ML-r2SCAN+rVV10 with HSE06 band edges predicts that Si(110) [Fd3̄m]/Al₅C₃N(0001) [P6₃/mmc] has a valence offset (film less substrate) of 0.68 eV.

ML-r2SCAN+rVV10 with HSE06 band edges gives CaSnO₃(100) [Pnma]/CuAlO₂(101̄0) [P6₃/mmc] a valence offset (film less substrate) of -2.49 eV.

ML-r2SCAN+rVV10 with HSE06 band edges predicts that ZnSe(110) [F4̄3m]/Y₂O₃(110) [Ia3̄] has a valence offset (film less substrate) of 2.11 eV.

ML-r2SCAN+rVV10 with HSE06 band edges predicts that Cmc21 Al4CO4(110) on P63/mmc MoTe2(0001) has a valence offset (film less substrate) of -1.88 eV.